At the ML-r²SCAN+rVV10 level, BaCdSe2 (R-3m) shows a maximum ω_LO(Γ) of 191 cm^-1. According to ML-DFT-r2SCAN, GeNa3Te3 (P21/c) has a maximum ω_LO(Γ) of 261 cm^-1. At the ML-r²SCAN+rVV10 level, BaThI6 (I-4) shows a maximum ω_LO(Γ) of 145 cm^-1. According to ML-DFT-r2SCAN, ClO3PrSe (Pnma) has a maximum ω_LO(Γ) of 883 cm^-1. At the ML-DFT-r2SCAN level, AgLiS4Sc2 (Pna21) shows a maximum ω_LO(Γ) of 418 cm^-1. At the ML-DFT-r2SCAN level, C10H13IO5S (P-1) shows a maximum ω_LO(Γ) of 3405 cm^-1. According to ML-DFT-r2SCAN, S8TlV3 (P21/m) has a maximum ω_LO(Γ) of 527 cm^-1. At the ML-r²SCAN+rVV10 level, ammonium chloride (NH4Cl) (P4/nmm) shows a maximum ω_LO(Γ) of 3539 cm^-1. At the ML-DFT-r2SCAN level, Ag3AuSe2 (P1) shows a maximum ω_LO(Γ) of 220 cm^-1. According to ML-DFT-r2SCAN, Cu8O8PdY (P21) has a maximum ω_LO(Γ) of 638 cm^-1. At the ML-DFT-r2SCAN level, AlF5Mg (P21/c) shows a maximum ω_LO(Γ) of 803 cm^-1. At the ML-DFT-r2SCAN level, potassium copper fluoride (KCuF3) (P212121) shows a maximum ω_LO(Γ) of 557 cm^-1. According to ML-DFT-r2SCAN, copper iron sulfide (CuFeS2) (R-3m) has a maximum ω_LO(Γ) of 396 cm^-1. At the ML-DFT-r2SCAN level, AsCuO4Tl (C2/c) shows a maximum ω_LO(Γ) of 867 cm^-1. According to ML-DFT-r2SCAN, GeLi4O6Pb (C2) has a maximum ω_LO(Γ) of 666 cm^-1. At the ML-DFT-r2SCAN level, AsBaF10SbSr (P-1) shows a maximum ω_LO(Γ) of 599 cm^-1.